Machine-learning estimates, not calculations

Compound & Functional & Remark & Work of separation [J/m²] \\
\hline
Cmcm Nb2B3(010) on Pna21 ZnCl2(110) & surrogate r2SCAN+rVV10 & this method failed a lab check: work of separation & 1.42 \\